At the ML-HSE06+SOC level, the junction between In0.75Al0.25P and Ge grown on AlAs(110) (remark: this method failed a lab check) shows a conduction band offset E_c(second layer) − E_c(first layer) of -0.2 eV. According to ML-r2SCAN meta-GGA, the (01-12) surface of Na2WO3(TeO3) (R3m) has a surface formation energy of 0.4 J/m2.